formula  symmetry  system  theory  remark  result
K2Ba5PF17  P3  -  ML-r2SCAN+rVV10 shifted to the HSE06 gap  -  birefringence Δn at 589 nm 0.005
Be₃Ga₂Ba₅Ge  P6̄m2, #187  -  ML-r²SCAN  -  imaginary dielectric function ε_2 (interband only) at 2 eV 13
Ta4MoC2  Cmcm  -  ML-r²SCAN  -  solar absorptance of an opaque sample 43 %
Y₆SbAs₂Te₃  C2/m, #12  -  ML-r2SCAN+rVV10  -  atomisation energy per atom including spin-orbit effects 5.1 eV per atom
BaTi2O5  C2  (100) surface  ML-r²SCAN  -  energy of occupied surface states above the valence band maximum 0.33 eV
Ag₃CsS₂  P3̄m1, #164  T/K = 300  ML-r2SCAN+rVV10  -  lattice thermal conductivity κ_l in the c direction 0.6 W/(m·K)
BaSr2Po2  P-3m1  -  ML-HSE  -  refraction index 2.7
titanium(IV) oxide  P3̄m1, #164  Oᵢ, under the most favorable growth conditions for the defect  ML-r2SCAN+rVV10 with HSE06 band edges  further charges may be stable  formation energy E_f of the defect with charge 0 for a Fermi level at the top of the valence band 2.7 eV
Mg3Sb3S2Br3O4  Cmcm  Sb on Mg's site, in the growth that favours it most  ML-r2SCAN with HSE06 band edges  further charges may be stable  formation energy E_f of the defect with charge 0 for a Fermi level at the top of the valence band 1.4 eV
Co₂Ni₇Ca₃  R3̄m, #166  -  ML-r²SCAN  -  DOS spin polarization at E_F -54 %
C₁₃H₁₇BrO₄  P1̄, #2  -  ML-r2SCAN+rVV10  -  spacing of the two lowest CBs 0.1 eV
Ti₄P₃/ZnO(0001) interface  -  -  ML-r2SCAN with HSE06 band edges  this method failed a lab check  p-type Schottky barrier 3.3 eV